Estimated by a model fitted to DFT

* lead iodide (0001) [P63mc] [4H polytype]/zinc sulfide (111)B [F-43m] junction: ML-estimated r²SCAN+rVV10 ideal work of separation 0.24 J m-2
* zinc chromite (100) [Fd-3m]/LiRhO2(10-14) [R-3m] junction: ML-estimated r²SCAN+rVV10 ideal work of separation 2.02 J m-2
* cobalt monosilicide (100) [P213]/lead selenide (111) [Fm-3m] junction: ML-estimated r²SCAN+rVV10 (remark: this method failed a lab check: work of separation) ideal work of separation 1.02 J m-2
* cobalt aluminide (111) [Pm-3m]/rhodium(111) [Fm-3m] junction: ML-estimated r²SCAN+rVV10 ideal work of separation 4.68 J m-2
* strontium pyroborate (100) [P21/c]/calcium stannate (01-12) [R-3] junction: ML-estimated r²SCAN+rVV10 ideal work of separation 0.94 J m-2
* SrMg(110) [Pm-3m]/beryllium telluride (110) [F-43m] junction: ML-estimated r²SCAN+rVV10 (remark: this method failed a lab check: work of separation) ideal work of separation 1.06 J m-2
* In(101) on MgO(001) (rock salt structure): ML-estimated r²SCAN+rVV10 (remark: this method failed a lab check: a work of adhesion's change between two substrates) ideal work of separation 0.4 J m-2
* chromium(110) [Im-3m]/dysprosium(10-10) [P63/mmc] junction: ML-estimated r²SCAN+rVV10 ideal work of separation 2.86 J m-2
* Fm-3m Rb2S(111) on Fdd2 PdF4(100): ML-estimated r²SCAN+rVV10 ideal work of separation 2.07 J m-2
* Pt5Se4(001) [P21/c]/yttrium disilicide (10-11) [P6/mmm] junction: ML-estimated r²SCAN+rVV10 ideal work of separation 1.57 J m-2
* scandium dodecaboride (111) [Fm-3m]/Ga4GeO8(20-1) [C2/m] junction: ML-estimated r²SCAN+rVV10 (remark: this method failed a lab check: work of separation) ideal work of separation 1.19 J m-2
* Co2MnGe(110) [Fm-3m]/actinium dihydride (111) [Fm-3m] junction: ML-estimated r²SCAN+rVV10 ideal work of separation 2.07 J m-2
* RbTbSe2(10-14) [R-3m]/sodium nitrate (10-11) [R-3c] junction: ML-estimated r²SCAN+rVV10 ideal work of separation 0.43 J m-2
* P63/mmc Ti2InN(0001) on Pm-3m HoHg(111): ML-estimated r²SCAN+rVV10 ideal work of separation 3.16 J m-2
* dysprosium(0001) [P63/mmc]/Ba2ZnN2(101) [I4/mmm] junction: ML-estimated r²SCAN+rVV10 (remark: this method failed a lab check: work of separation) ideal work of separation 1.55 J m-2
* Ir2Si(010) [Pnma]/tantalum hemicarbide (0001) [P-3m1] junction: ML-estimated r²SCAN+rVV10 ideal work of separation 6.09 J m-2